formula; space group; case; method; remark; result
rhombohedral TaRbO₃; R3̄, No. 148; -; ML-r²SCAN; -; formation energy from the elements -2.8 eV atom⁻¹
ZnTe (111)B (F4̄3m)/CdS (112̄0) (P6₃mc) heterointerface; -; -; ML-r²SCAN+rVV10 with HSE06 band edges; -; hole barrier from the film into the substrate 1.1 eV
ScRh₃/β-Ga₂O₃ (001); -; -; ML-r²SCAN with HSE06 band edges; this method failed a lab check; n-SBH 0.1 eV
Sn; I41/amd; dilute Cu solute; ML-r²SCAN; -; heat of solution with respect to the pure elemental solute 0.7 eV
amorphous Ta49Ti27Zr13Mo11 oxide; -; -; ML-r²SCAN; a learned potential made the glass; ε_s 21
triclinic AlInMn₄; P1̄, No. 2; interchange of one Al atom and one In atom, charge: 0; ML-r²SCAN; -; ΔE for site exchange of a nearby atom pair 0.0 eV
Zn₀.₃₇₅Mg₀.₆₂₅Se₀.₃₇₅Te₀.₆₂₅/In₀.₇₅Al₀.₀₆₂₅Ga₀.₁₈₇₅As₀.₃₇₅Sb₀.₆₂₅ heterojunction, pseudomorphic on AlSb(001); -; -; ML-HSE06 + SOC; this method failed a lab check; hole barrier from the first layer into the second layer -1.2 eV
Si₀.₄₃₇₅Ge₀.₅₆₂₅/Si₀.₅Ge₀.₅ heterojunction, pseudomorphic on Si₀.₇₅Ge₀.₂₅(001); -; -; ML-HSE06 + SOC; this method failed a lab check; hole barrier from the first layer into the second layer 0.1 eV
glassy Al₇₅S₈Si₁₇ (density 2.146 g/cm³); -; -; ML-r²SCAN+rVV10; a learned potential made the glass; modulus of elasticity in tension 88 GPa
monoclinic NaBO₂; Pm, No. 6; N replacing Na; ML-r²SCAN with HSE06 band edges; further charges may be stable; E(-1/0) - E_VBM 3.9 eV
orthorhombic AlCu₂YSr₂O₇; Ima2, No. 46; -; ML-r²SCAN; -; m_h 0.7 mₑ
amorphous As87La13 oxide; -; -; ML-r²SCAN+rVV10; a learned potential made the glass; density 4.4 g/cm³